## beryllium aluminate (010)/barium zirconate (100)
ML-r2SCAN+rVV10 results
interface dipole: 1.4 eV

## AlInP2(001) [zincblende (100)]/iridium triphosphide (100)
ML-r2SCAN+rVV10 results
interface dipole: -1.2 eV

## sodium fluoride (100)/Ga4GeO8(20-1)
ML-r2SCAN+rVV10 results
interface dipole: -1.1 eV

## P-1 HfZrO4(001) [baddeleyite (001)] on P-3m1 CaI2(0001)
ML-r2SCAN+rVV10 results
interface dipole: 0.4 eV

## gallium(100)/rhombohedral molybdenum disulfide (0001)
ML-r2SCAN+rVV10 results
interface dipole: -0.3 eV

## aluminum fluoride (10-11)/Mg2PN3(100)
ML-r2SCAN+rVV10 results
interface dipole: 2.9 eV

## CaO2H2(0001)/cubic zinc sulfide (110)
ML-r2SCAN+rVV10 results
interface dipole: -0.4 eV

## P4mm BaTiO3(100) on P63/mmc LiO(11-20)
ML-r2SCAN+rVV10 results
interface dipole: 1.4 eV